# Predictions of a model fitted to DFT for real and hypothetical materials

a-Sn21.8Ge9Mg3.8O65.4
functional: ML-r2SCAN+rVV10
remark: a learned potential made the glass
density: 5.77 g cm⁻³

a-Zn18.5W9.5Si5.5Ge2.9O63.6
functional: ML-r2SCAN+rVV10
remark: a learned potential made the glass
density: 5.28 g cm⁻³

CoHfAl metallic glass (atomic ratio Co:Hf:Al = 77:12:11)
functional: ML-r²SCAN
remark: a learned potential made the glass
density: 9.40 g cm⁻³

CoHfAlP metallic glass (atomic ratio Co:Hf:Al:P = 63:18:7:12)
functional: ML-r²SCAN
remark: a learned potential made the glass
density: 9.74 g cm⁻³

amorphous P54Al46 oxide
functional: ML-r2SCAN+rVV10
remark: a learned potential made the glass
density: 2.54 g cm⁻³

amorphous Nb79Ta21 oxide
functional: ML-r2SCAN+rVV10
remark: a learned potential made the glass
density: 4.75 g cm⁻³

amorphous Ca57Cr32Si11 oxide
functional: ML-r2SCAN+rVV10
remark: a learned potential made the glass
density: 3.62 g cm⁻³

amorphous In79Hf11Si10 oxide
functional: ML-r2SCAN+rVV10
remark: a learned potential made the glass
density: 6.78 g cm⁻³

a-AgSiAsTe (atomic ratio Ag:Si:As:Te = 53:16:11:20)
functional: ML-r2SCAN+rVV10
remark: a learned potential made the glass
density: 7.21 g cm⁻³

a-W16.9Zn16.2O66.9
functional: ML-r2SCAN+rVV10
remark: a learned potential made the glass
density: 5.90 g cm⁻³

a-SbTeSe (atomic ratio Sb:Te:Se = 4:86:10)
functional: ML-r2SCAN+rVV10
remark: a learned potential made the glass
density: 5.69 g cm⁻³

a-Zr14.2Sr12.4Ti10.9O62.5
functional: ML-r2SCAN+rVV10
remark: a learned potential made the glass
density: 4.62 g cm⁻³